Machine-learning estimates, not calculations

At the ML-estimated r2SCAN+rVV10 level, IrSi(011) [Pnma] on top of BaAl₂Te₄(100) [P4/nbm] (remark: this method failed a lab check: work of separation) shows an ideal work of separation (W_sep) of 0.5 J m-2. At the ML-estimated r2SCAN+rVV10 level, Mo(100) [Im-3m] on top of IrGe₄(0001) [P3₁21] shows an ideal work of separation (W_sep) of 4.15 J m-2. According to ML-estimated r2SCAN+rVV10, Zn(0001) [P6₃/mmc] on top of PtCoO₂(0001) [R-3m] has an ideal work of separation (W_sep) of 4.63 J m-2. At the ML-estimated r2SCAN+rVV10 level, Fd-3m LaNi2(110) on Pm-3m YbIn(100) shows an ideal work of separation (W_sep) of 2.53 J m-2.